Surrogate-model predictions for possibly hypothetical materials (not simulated directly):

crystal & symmetry & case & theory & remark & result \\
\hline
Co$_{2}$MnSi (110) [Fm-3m] on top of HfO$_{2}$ (110) [Fm-3m] & - & - & ML-r2SCAN+rVV10 with HSE06 band edges & this method failed a lab check & hole Schottky barrier 3.55 eV \\
MgTiCr3Si18Ru13 & R-3m & - & ML-r2SCAN meta-GGA & - & lowest principal unscreened plasma frequency 1.51 eV \\
La$_{2}$Y$_{30}$Ho$_{3}$Sc$_{10}$Zn$_{15}$ & Cmmm, orthorhombic & - & ML-r2SCAN meta-GGA & - & C33 85 GPa \\
Sc4Pd3 & P6/mmm & - & ML-r2SCAN meta-GGA & - & lowest Drude plasma frequency 2.80 eV \\
Au$_{3}$P & Pmmn, orthorhombic & neutral missing Au atom, μ_Au at the Au-rich limit & ML-r2SCAN meta-GGA & - & net magnetic moment change Δμ 0.00 μ_B \\
SrCaMnO$_{3}$ & Cmcm, orthorhombic & - & ML-r2SCAN+rVV10 and PBEsol+U & - & reflectance in the transparent region below the gap 0.115 \\
Ge$_{12}$H$_{9}$BrN$_{2}$O$_{4}$ & P-1, triclinic & - & ML-HSE06 hybrid DFT & - & predicted smallest direct gap 2.65 eV \\
CaBr$_{2}$ (100) [Pnnm]/PtS (100) [P4$_{2}$/mmc] heterojunction, fit 3 & - & - & ML-r2SCAN+rVV10 with HSE06 band edges & - & conduction-band offset (CaBr$_{2}$ minus PtS) 2.37 eV \\
a-Mg$_{26.8}$Al$_{12.2}$B$_{6.3}$O$_{54.6}$ & - & - & ML-r2SCAN with HSE06's shift & a learned potential made the glass; this method failed a lab check & index of refraction (n) for 633 nm light 1.657 \\
KLiV$_{2}$O$_{6}$ & C2/m, monoclinic & - & ML-r2SCAN meta-GGA & - & average sound velocity 2.91 km/s \\
GaAg$_{2}$P$_{2}$ & I4/mmm, tetragonal & - & ML-r2SCAN meta-GGA & - & bulk modulus (K) 80 GPa \\
PrRhAs$_{2}$ & Amm2, orthorhombic & - & ML-r2SCAN meta-GGA & - & fraction of incident sunlight absorbed by an opaque specimen 48.2 % \\
Ti2GaGe2 & P4/mbm & - & ML-r2SCAN meta-GGA & - & lowest Drude plasma frequency 2.58 eV \\
Mg9Mn3ZnGeO15 & Cmc21 & - & ML-r2SCAN+U shifted to the HSE06 gap & - & zero-frequency electronic birefringence Δn(0) 0.0139 \\
NaMnPuCl$_{6}$ & P-31c, trigonal & - & ML-r2SCAN+U+rVV10 & - & ΔE to next CB (same spin) 0.01 eV \\
Ag2CrV2Se6 & Pm-3m & - & ML-r2SCAN+rVV10 & - & spin polarization at the Fermi level 90 % \\